compound, method, remark, CBM of β-Ga₂O₃ relative to β-Al₁.₅In₀.₅O₃ [eV]
"β-Al₁.₅In₀.₅O₃/β-Ga₂O₃, pseudomorphic on β-Al₀.₂₅Ga₁.₇₅O₃(2̄01)", an ML model of a dielectric-dependent hybrid with spin–orbit coupling, this method failed a lab check, -0.98